{"compound": "Hf3Al6Ir2Ru", "space_group": "P21/m", "method": "ML-DFT (r2SCAN)", "interband ε2 (1.5 eV)": 23}
{"compound": "GdCBr", "space_group": "C2/m, No. 12", "method": "ML-r²SCAN+rVV10", "interband ε2 (1.5 eV)": 2.3}
{"compound": "Ca3TiGa2", "space_group": "Cmmm, No. 65", "method": "ML-DFT (r2SCAN)", "interband ε2 (1.5 eV)": 21}
{"compound": "Mg6AuAl", "space_group": "P4/mmm, No. 123", "method": "ML-DFT (r2SCAN)", "interband ε2 (1.5 eV)": 34}
{"compound": "Ag4TeS", "space_group": "C2/c, No. 15", "method": "ML-DFT (r2SCAN)", "interband ε2 (1.5 eV)": 7}
{"compound": "GaSn2Sb", "space_group": "I-42d, No. 122", "method": "ML-r²SCAN+rVV10", "interband ε2 (1.5 eV)": 17}
{"compound": "La3PtO", "space_group": "Pnma", "method": "ML-DFT (r2SCAN)", "interband ε2 (1.5 eV)": 22}
{"compound": "Ta6Nb5Cr3IrPt6", "space_group": "Immm, No. 71", "method": "ML-DFT (r2SCAN)", "interband ε2 (1.5 eV)": 36}
{"compound": "Pr2Al5Fe6Ge3B4", "space_group": "P3m1", "method": "ML-DFT (r2SCAN)", "interband ε2 (1.5 eV)": 23}
{"compound": "Ti5Si4Ge4Mo3Ir6", "space_group": "P21/c, No. 14", "method": "ML-DFT (r2SCAN)", "interband ε2 (1.5 eV)": 27}
{"compound": "Ga3Si6B21PdRu2", "space_group": "P63mc", "method": "ML-DFT (r2SCAN)", "interband ε2 (1.5 eV)": 17}
{"compound": "Sr2HfAl2Sb4", "space_group": "C2/m, No. 12", "method": "ML-r²SCAN+rVV10", "interband ε2 (1.5 eV)": 9}